At the ML-r²SCAN+rVV10 level, a tetragonal FePt (101)/hexagonal WC (10-11) junction (remark: this method failed a lab check) shows an interface separation energy of 4.35 J/m2. According to ML-DFT-r2SCAN, As₂BaRh₅Sr (P4/mmm) has an estimated band gap of 0.00 eV. According to ML-r²SCAN+rVV10, Pb(111) on LiCl(110) (rock salt structure) (remark: this method failed a lab check) has a work of interfacial separation per unit area of 0.27 J/m2. At the ML-r²SCAN with HSE06 band edges level, Si (111) covered by LaPb₃, with segregated Te (remark: this method failed a lab check) shows a Schottky barrier Φn of 0.35 eV. At the ML-r²SCAN with HSE06 band edges level, an O vacancy (V_O) in Nd₂O₃ (Ia-3) (remark: further charges may be stable; 4f levels left out) shows a charge-state transition level (−1/0) referenced to the VBM of 4.84 eV. At the ML-r²SCAN with HSE06 band edges level, F on the O site (F_O) in Bi₆O₂₀P₄Sr (P-1) (at the chemical potential limit most favorable to the defect) (remark: further charges may be stable) shows a formation energy with the Fermi level at midgap of 0.01 eV. At the ML-DD-RSH-CAM level, Cl on the O site (Cl_O) in Ba₃O₉Ti₄ (C2) (remark: further charges may be stable) shows a charge-state transition level (0/+1) referenced to the VBM of 0.93 eV. According to ML-r²SCAN+U, LiMn₂O₃ (C2/m) has a bulk modulus K of 133 GPa. According to ML-DFT-r2SCAN, the CHf₂N₄ (01-11) surface (P-3m1) (from the bulk band edges) has an E_vac − E_VBM of 5.75 eV. At the ML-DFT-HSE06 level, CuH₄KSr (P2₁/m) shows an estimated band gap of 3.63 eV. At the ML-r²SCAN with HSE06 band edges level, P on the S site (P_S) in NaS₂Tb (R-3m) (remark: further charges may be stable; 4f levels left out) shows a charge-state transition level (−1/0) referenced to the VBM of 1.23 eV. According to ML-DD-r²SCANH with spin-orbit coupling, Zr14Sn9GeO41 (P-1) has an estimated band gap of 3.34 eV. At the ML-r²SCAN+rVV10 level, a cuprite Cu₂O (110)/hexagonal Ti₅Si₃ (10-10) junction (remark: this method failed a lab check) shows an interface separation energy of 4.44 J/m2. At the ML-r²SCAN+rVV10 level, S₅Sb₂Si (I4mm) shows a bulk modulus K of 20.9 GPa. According to ML-r²SCAN+rVV10, Ba₈Cu₂PPt₂Rh (F222) has a plasma energy of 1.56 eV. According to ML-r²SCAN+rVV10 with HSE06 band edges, cubic K₂PtCl₆ (111) covered by CsCl-type TmTl (100) (remark: this method failed a lab check; 4f levels left out) has a Schottky barrier Φn of 0.33 eV. At the ML-r²SCAN+rVV10 level, 2L-WSSe (remark: this method failed a lab check) shows a separation work of 0.353 J/m2. According to ML-r²SCAN+U+rVV10, C₆H₁₈S₂O₁₀Te₂Cr₂ (P2₁/c) has a CBM effective mass of 14.9 m_0. According to ML-r²SCAN+rVV10, a cubic BP (110)/orthorhombic Ag₂SeO₄ (011) junction (remark: this method failed a lab check) has an interface separation energy of 1.76 J/m2. At the ML-r²SCAN+U level, CuPdO3 (P-1) shows a G of 63 GPa. According to ML-r²SCAN+U, Hg and Ti on each other's sites in Cs2HgTiO4 (P21/m) (charge: 0) has a swap energy ΔE_swap for two nearby atoms of 1.93 eV. According to ML-DFT-HSE06, NdGdO3 (Pnma) (remark: 4f levels left out) has an estimated band gap of 5.97 eV. According to ML-DFT-r2SCAN, Gd₂O₁₂W₃ (P2₁3) (remark: without LO-TO splitting) has a top zone-centre optical mode of 1014 cm⁻¹. According to ML-r²SCAN+rVV10 with HSE06 band edges, cubic CoAl₂O₄ (100) covered by bcc Nb (110) (remark: this method failed a lab check) has a Schottky barrier Φn of 2.51 eV. According to ML-DFT-HSE06, P on the Se site (P_Se) in Ge₃Rh₂Se₃ (R-3) (remark: further charges may be stable) has a charge-state transition level (−1/0) referenced to the VBM of 0.00 eV. According to ML-r²SCAN+rVV10 with HSE06 band edges, R3m NiS(11-20) on I4/mmm BaO2(001) (remark: this method failed a lab check) has a Schottky barrier Φn of 3.00 eV. At the ML-r²SCAN+U level, Ba₃MgO₈Si₂ (Pmc2₁) (remark: without LO-TO splitting) shows a top zone-centre optical mode of 989 cm⁻¹. According to ML-r²SCAN+rVV10 with HSE06 band edges, TiN (001) on fluorite-type CeO₂ (111) has a Schottky barrier Φn of 0.72 eV. At the ML-r²SCAN+rVV10 level, a cubic BeSe (110)/monoclinic PbTi₃O₇ (001) junction (remark: this method failed a lab check) shows an interface separation energy of 0.97 J/m2. According to ML-r²SCAN+rVV10, Ta(110) on MoN-ended MoN(11−20) (δ-MoN structure) (remark: this method failed a lab check) has a work of interfacial separation per unit area of 4.83 J/m2. According to ML-r²SCAN, quasi-harmonic to first order, BiS₈Sc₇Te (Pmmn) has a direction-averaged linear expansion coefficient αL(300 K) computed with the r2SCAN functional of 11.9 ppm/°C. According to ML-r²SCAN+rVV10 with HSE06 band edges, Os (0001) on scheelite-type LiYF₄ (101) has a Schottky barrier Φn of 4.54 eV.